Machine-learning estimates, not calculations

Crystal	Symmetry	Case	Method	Result
wurtzite BeO	P63mc	As_Be-B_Be pair	ML-HSE06	binding energy (positive if they attract) (As_Be(+1) + B_Be(+1) → As_Be–B_Be(+2)) -0.4 eV
4H-SiC	P63mc	Ge on Si's site next to vanadium (V, which isn't a vacancy) on C's site	ML-HSE06 hybrid DFT	pairing energy for (Ge_Si-vanadium_C)^• formed from Ge_Si^× + vanadium_C^• (positive = bound) 0.19 eV
cubic Sc2O3	-	F_O-Li_i complex	ML-HSE06	reaction energy gain for F_O(-1) + Li_i(+1) → F_O–Li_i(0) 0.74 eV
zinc-blende AlAs	F-43m	La occupying one Al site directly beside a vacant Al site	surrogate HSE06	complex binding energy, La_Al(0) + v_Al(+1) → La_Al–v_Al(+1) 0.68 eV
α-quartz SiO2	-	complex of Ga substituting for Si and a Be atom at an interstitial site	ML-predicted HSE06	neutral-state association energy 4.52 eV
wurtzite ZnO	P63mc	Hf_Zn substitutional defect directly beside a single H interstitial	estimated HSE06	binding energy at E_F = mid-gap -0.91 eV
bixbyite In2O3	-	Sc on the In sublattice paired with substitutional C on the O site at nearest-neighbour distance	surrogate HSE06	charge-conserving binding energy for C_O(+4) + Sc_In(0) → C_O–Sc_In(+4) 0.16 eV
polar orthorhombic HfO2	Pca21	N_O-Li_i complex	ML-estimated HSE06	complex binding energy, N_O(+3) + Li_i(+1) → N_O–Li_i(+4) -0.3 eV
MgO	Fm-3m	nitrogen at an oxygen site next to an iron atom at an interstitial site	estimated HSE06	binding energy at E_F = mid-gap 1.55 eV
silicon	-	nearest-neighbor pair of interstitial cobalt and substitutional magnesium on the silicon sublattice	ML-HSE06	binding energy with the Fermi level at the conduction band's bottom 1.26 eV
zinc-blende GaAs	F-43m	Zr in place of one Ga atom paired with an extra, interstitial H atom	ML-estimated HSE06	binding energy, neutral complex from neutral partners 1.74 eV
β-Ga2O3	-	Ta on Ga's site next to Y on Ga's site	estimated HSE06	binding energy (positive if they attract) (between neutral defects) 0.15 eV
HfZrO4	Pc	interstitial Co atom in the first coordination shell of Sb at a site normally held by Zr, an ordered alloy	ML-predicted HSE06	binding energy (positive if they attract) (Sb_Zr(-1) + Co_i(0) → Sb_Zr–Co_i(-1)) 0.45 eV
alpha-Al2O3	R-3c	interstitial Mn in the first coordination shell of the Zr_Al substitutional defect	ML-predicted HSE06	fixed-charge binding energy (q = -1) 1.52 eV
zinc-blende GaP	-	H at an interstitial site and As occupying one P site side by side	ML-HSE06	E_B (neutral) 0.14 eV
rutile SnO2	-	complex of Ca at a Sn site and substitutional Si on the Sn sublattice	ML-estimated HSE06	binding energy at E_F = mid-gap 0.63 eV